Surrogate-model predictions

ML-r2SCAN meta-GGA gives Bi2InRhSe6 (space group P21/c) a mean electron effective mass of 0.49 m_e. ML-r2SCAN meta-GGA predicts that K3CrO4Cl (space group F-43m) has a mean electron effective mass of 8.3 m_e. ML-r2SCAN meta-GGA gives LiBa2B(SiN2)4 (space group P212121) a mean electron effective mass of 1.11 m_e. ML-r²SCAN+rVV10 gives ordered Cs1.5Rb0.5Sr3Br8 (space group C2) a mean electron effective mass of 0.40 m_e. ML-r2SCAN meta-GGA gives Ca2OBrH (space group C2/m) a mean electron effective mass of 0.93 m_e. ML-r2SCAN meta-GGA predicts that La2ZnNiO6 (space group R-3) has a mean electron effective mass of 1.02 m_e. ML-r2SCAN meta-GGA gives Li3LaAs2 (space group P63mc) a mean electron effective mass of 0.55 m_e. ML-r²SCAN+rVV10 gives Cs2RbBr3 (space group P-3m1) a mean electron effective mass of 0.39 m_e. ML-r²SCAN+rVV10 gives RbTi3Tl7SeS9 (space group P21/c) a mean electron effective mass of 2.9 m_e. ML-r²SCAN+rVV10 gives Na5TlBr6 (space group C2/m) a mean electron effective mass of 0.75 m_e. ML-r2SCAN meta-GGA gives Zr4TiSi4N12 (space group Pm) a mean electron effective mass of 1.36 m_e. ML-r²SCAN+U+rVV10 gives NH4WCl6 (space group C2/c) a mean electron effective mass of 4.1 m_e.